Q: What does ML-HSE06 give for monoclinic cadmium indium telluride (Cd₃In₂Te₆) (space group C2, No. 5)?
A: The estimated energy band gap is 1.48 eV.

Task: estimate the ML-HSE06 result for orthorhombic silver actinium titanium oxide (Ag₂Ac₂Ti₃O₁₀) (space group Cmc2₁, No. 36).
Answer: estimated energy band gap 3.15 eV

Q: What does ML-HSE06 give for tetragonal sodium lithium zinc telluride (NaLiZnTe₂) (space group I4̄m2, No. 119)?
A: The estimated energy band gap is 2.18 eV.

Task: estimate the ML-HSE06 result for Ba2ThZr6O16 (space group P4mm).
Answer: estimated energy band gap 4.91 eV

Task: estimate the ML-HSE06 result for hexagonal intermetallic Cu₃Ga (space group P6₃/mmc, No. 194).
Answer: estimated energy band gap 0.00 eV

Q: What does ML-GW (G₀W₀@r²SCAN) give for orthorhombic LiBe₄BN₄ (space group Pmmn, No. 59)?
A: The estimated energy band gap is 5.33 eV.

Task: estimate the ML-HSE06 result for trigonal magnesium scandium hafnium telluride (Mg₃Sc₆Hf₂Te₁₆) (space group P3̄m1, No. 164).
Answer: estimated energy band gap 0.99 eV

Q: What does ML-HSEsol give for monoclinic Ca₇Mg₁₆SiSb₁₆ (space group C2/m, No. 12)?
A: The estimated energy band gap is 0.90 eV.

Q: What does ML-HSE06 give for KLa(CO3)2 (space group C2/c)?
A: The estimated energy band gap is 6.36 eV.

Q: What does ML-HSE06 give for monoclinic Sb₂O₂(SO₄) (space group C2/c, No. 15)?
A: The estimated energy band gap is 4.46 eV.

Task: estimate the ML-HSE06 result for monoclinic barium calcium manganese oxide (Ba₂CaMnO₆) (space group C2/c, No. 15).
Answer: estimated energy band gap 0.16 eV

Task: estimate the ML-HSE06 result for Ir2HgZnGa4 (space group P42/m).
Answer: estimated energy band gap 0.14 eV

Q: What does ML-HSE06 give for rhombohedral sodium lithium mercury chloride (Na₃Li₃HgCl₈) (space group R3̄m, No. 166)?
A: The estimated energy band gap is 4.03 eV.

Task: estimate the ML-HSE06 result for orthorhombic MgGe₂O₅ (space group Cmc2₁, No. 36).
Answer: estimated energy band gap 4.46 eV

Task: estimate the ML-HSE06+D3 result for monoclinic bismuth lanthanum selenide (Bi₂La₄Se₉) (space group P2₁/m, No. 11).
Answer: estimated energy band gap 1.46 eV

Q: What does ML-HSEsol give for monoclinic Ag₁₆In₁₆TeSe₁₆S₁₅ (space group P2, No. 3)?
A: The estimated energy band gap is 1.12 eV.

Task: estimate the ML-HSE06 result for rhombohedral barium plutonium bromide (BaPuBr₆) (space group R3̄, No. 148).
Answer: estimated energy band gap 2.05 eV

Q: What does ML-HSE06 give for rhombohedral intermetallic Ba₆Sr₁₂Ca (space group R3̄, No. 148)?
A: The estimated energy band gap is 0.00 eV.

Q: What does ML-HSE06 give for trigonal cesium palladium rhodium fluoride (CsPdRhF₆) (space group P312, No. 149)?
A: The estimated energy band gap is 3.49 eV.

Q: What does ML-HSE06 give for RbYbP2O7 (space group P21/c)?
A: The estimated energy band gap is 5.09 eV.

Q: What does ML-HSE06 give for Tl2SnCl4 (space group Cc)?
A: The estimated energy band gap is 3.33 eV.

Q: What does ML-HSE06 give for tetragonal MgCd₄Ag₂GeS₈ (space group I4̄, No. 82)?
A: The estimated energy band gap is 2.11 eV.

Q: What does ML-HSE06 give for monoclinic cobalt manganese aluminum oxide (CoMnAl₂O₆) (space group P2₁/c, No. 14)?
A: The estimated energy band gap is 2.86 eV.

Q: What does ML-HSE06 give for orthorhombic erbium gadolinium sulfide (ErGd₃S₄) (space group Pmmm, No. 47) (remark: 4f levels left out)?
A: The estimated energy band gap is 0.00 eV.

Task: estimate the ML-HSE06 result for Ni2SeS3I (space group P-3m1).
Answer: estimated energy band gap 0.00 eV

Task: estimate the ML-HSE06 result for rhombohedral Rb₃Sc₃GeS₈ (space group R3̄m, No. 166).
Answer: estimated energy band gap 1.20 eV

Q: What does ML-HSE06 give for monoclinic scandium uranium sulfide (Sc₂US₆) (space group P2/c, No. 13)?
A: The estimated energy band gap is 1.82 eV.

Task: estimate the ML-HSE06 result for tetragonal C₁₆H₈F₂N₂O₂ (space group I4̄c2, No. 120).
Answer: estimated energy band gap 3.78 eV

Q: What does ML-HSE06 give for monoclinic cesium potassium manganese bromide (CsKMnBr₄) (space group P2₁/m, No. 11)?
A: The estimated energy band gap is 4.79 eV.

Task: estimate the ML-HSE06 result for tetragonal AgCu₂SiS₄ (space group I4̄2m, No. 121).
Answer: estimated energy band gap 0.00 eV

Q: What does ML-HSE06 give for hexagonal aluminum gallium carbide (Al₂GaC) (space group P6₃/mmc, No. 194)?
A: The estimated energy band gap is 0.00 eV.

Q: What does ML-HSE06 give for trigonal HfAl₂Cu₃PS₅ (space group P3m1, No. 156)?
A: The estimated energy band gap is 1.20 eV.